Surrogate-model predictions

compound; theory; remark; work of separation [J/m²]
film of tetragonal CuGaS2(110) on orthorhombic MgGeN2(010); ML-estimated r²SCAN+rVV10; -; 0.9
film of mullite-type Bi2Al4O9(010) on rhombohedral InF3(01-12); ML-estimated r²SCAN+rVV10; -; 0.3
Pnnm CrB4(101) on F-43m AlAs(100); ML-estimated r²SCAN+rVV10; this method failed a lab check: work of separation; 1.8
P63/mmc Ti(10-11) on P63/mmc Re(10-10); ML-estimated r²SCAN+rVV10; -; 5.5
Fm-3m TaN(100) on P4/mmm TaRu(111); ML-estimated r²SCAN+rVV10; -; 3.6
film of cubic YB12(100) on cubic PdCu3(100); ML-estimated r²SCAN+rVV10; -; 3.5
film of tetragonal SnF4(001) on monoclinic Cu2GeS3(010); ML-estimated r²SCAN+rVV10; -; 0.2
RuAl(110) coating on Pd2Si(0001); ML-estimated r²SCAN+rVV10; this method has passed no lab check, and failed one on pairs that react; 3.6
film of cubic TiRu(100) on cubic Sc3InN(100); ML-estimated r²SCAN+rVV10; -; 5.1
F-43m NiMnSb(110) on I-42m Cu2CdSiTe4(110); ML-estimated r²SCAN+rVV10; this method failed a lab check: work of separation; 1.3
film of 1T-PdTe2(0001) on hexagonal Zr(0001); ML-estimated r²SCAN+rVV10; -; 2.8
film of β-TeO3(01-12) on orthorhombic Rh2O3(001); ML-estimated r²SCAN+rVV10; -; 2.4
I41/amd TbVO4(110) on I-42d CaGeN2(101); ML-estimated r²SCAN+rVV10; -; 1.5
I4/mmm NbGa3(101) on Fd-3m MgCu2(110); ML-estimated r²SCAN+rVV10; -; 3.2
film of monoclinic Pt3Si(10-1) on hexagonal NbAu2(10-11); ML-estimated r²SCAN+rVV10; -; 3.1
film of cubic K2SiF6(110) on cubic NaCl(110); ML-estimated r²SCAN+rVV10; -; 0.4